Estimated by a model fitted to DFT

Calculations on a vacant silicon site complexed with an iron-on-silicon substitution in alpha-quartz SiO2 with ML-predicted HSE (remark: shallow levels aren't counted) yield a (0/-) defect level above the top of the valence band of 2.37 eV.